However they are worded, all statements below give machine-learned estimates of the named method's results, not calculations or measurements. Some random noise has been added.

Evaluating the binding energy (positive if they attract) (between neutral defects) for H in an interstitial position paired with a Sr dopant on a Zn site in wurtzite zinc monoxide (P6$_3$mc, #186) with ML-predicted HSE06 gives 0.9 eV.
In the ML-predicted HSE06 description of the O-F pair (O_Ge–F_i) in zinc blende Si0.5Ge0.5 (alloy in an ordered configuration), the pairing energy (neutral pair from neutral constituents, isolated defects minus complex) is 2.4 eV.
In ML-predicted HSE06, the Eb for neutral pair from neutral constituents (positive = bound) associated with barium replacing indium adjacent to zinc replacing indium in InP is about 0.6 eV.
Here the Eb (positive if bound) for neutral defects for the V(Si)-Ru(Ge) associate in zinc-blende Si0.5Ge0.5 (F-43m, ordered alloy) is given by ML-predicted HSE06 as 2.08 eV.
With exchange and correlation described by ML-predicted HSE06, the binding energy (neutral defects, > 0 is attractive) for substitutional Ba on the Si site neighboring substitutional Sr on the Ge site in zinc-blende SiGe (modeled as an ordered alloy) is 2.18 eV.
The table lists the ML-predicted HSE06 pairing energy (neutral pair from neutral constituents, positive = bound) for a Feᵢ-Nbᵢ pair in diamond-cubic germanium (No. 227) as 1.82 eV.
Density functional theory with ML-predicted HSE06 puts the capture energy (drop in energy on adding one neutral interstitial to the neutral cluster) for an extra Nb atom between lattice sites bound to a vacancy with one Be on neighbouring lattice sites in Ge at 2.75 eV.
System: Ta (110) deposited over 7.9 atoms of Si per square nanometre on CaF2 (111) (fluorite structure) (remark: not checked against measurements); functional: ML-predicted r2SCAN; work of separation after relaxation: 0.4 J m-2.
